Surrogate-model predictions

α-quartz GeO2 [P3121], Si on Ge's site next to interstitial vanadium (V, which isn't a vacancy) / ML-HSE06 hybrid DFT (remark: shallow levels aren't counted) / transition level above valence band (+1/0): 4.62 eV
β-Ga2O3 [C2/m], Mo on Ga's site next to interstitial F / surrogate HSE06 hybrid DFT (remark: shallow levels aren't counted) / transition level above valence band (+2/+1): 1.43 eV
hexagonal La2O3 [P-3m1], Cl on O's site next to Sn on La's site / ML-predicted HSE06 hybrid DFT (remark: shallow levels aren't counted) / transition level above valence band (0/-2): 4.61 eV
hafnium zirconate [No. 7], nearest-neighbor Al_{Zr}–Hf_{O} pair, chemically ordered alloy / ML-HSE06 hybrid DFT (remark: shallow levels aren't counted) / transition level above valence band (+1/0): 4.07 eV
wurtzite beryllia [No. 186], nearest-neighbor F_{O}–N_{i} pair / estimated HSE06 hybrid DFT (remark: shallow levels aren't counted) / transition level above valence band (0/-2): 6.24 eV
monoclinic zirconium oxide [No. 14], nearest-neighbor V_{O}–F_{i} pair / estimated HSE06 hybrid DFT (remark: shallow levels aren't counted) / transition level above valence band (+1/0): 4.18 eV
hafnium dioxide [No. 29], nearest-neighbor Nb_{Hf}–O_{i} pair / surrogate HSE06 hybrid DFT (remark: shallow levels aren't counted) / transition level above valence band (-3/-4): 5.77 eV
C [Fd-3m], S on C's site next to interstitial F / estimated HSE06 hybrid DFT (remark: shallow levels aren't counted) / transition level above valence band (+1/0): 3.38 eV
diamond cubic elemental silicon, nearest-neighbor Pt_{Si}–Co_{i} pair / surrogate HSE06 hybrid DFT (remark: shallow levels aren't counted) / transition level above valence band (+1/0): 0.48 eV
4H-carborundum [No. 186], nearest-neighbor Ge_{C}–O_{i} pair / ML-predicted HSE06 hybrid DFT (remark: shallow levels aren't counted) / transition level above valence band (+2/+1): 0.76 eV
cubic yttrium(III) oxide, nearest-neighbor P_{Y}–O_{i} pair / ML-HSE06 hybrid DFT (remark: shallow levels aren't counted) / transition level above valence band (+2/0): 1.43 eV
zincblende zinc(II) selenide [No. 216], nearest-neighbor Ga_{Zn}–V_{Se} pair / surrogate HSE06 hybrid DFT (remark: shallow levels aren't counted) / transition level above valence band (+3/+1): 0.71 eV